Estimates, from a fitted model

compound | ML-estimated energy gap [electron volts]
AgY3SiSe7 (P63) is 2.10
Cr$_{0.4}$Bi$_{0.6}$SbSe$_3$ is 0.59
Nd$_4$(SiS$_4$)$_3$ is 3.01
Ba$_2$HgSe$_5$ is 1.78
K$_3$Sm(SbS$_4$)$_2$ is 2.08
VZn2BO6 is 3.02
Cs$_2$K$_2$Cl$_6$ is 3.46
P$_4$H$_3$F$_2$ (Pnma, no. 62) is 3.98